Approximate values from a learned model for possibly hypothetical materials (not calculations):

MnPd5Cu2 (I4/mmm) by ML-r²SCAN -> ε2 at 0.75 eV excluding the intraband (Drude) term 47.4